Output of a DFT surrogate for possibly hypothetical materials (not calculations)

Crystal; Symmetry; System; Method; E_sol relative to the pure solute element [eV]
Ru; P6_3/mmc; isolated Ti solute atom; ML-DFT (r2SCAN); -1.09
Au; P6_3/mmc; isolated Ru solute atom; ML-DFT (r2SCAN); 1.36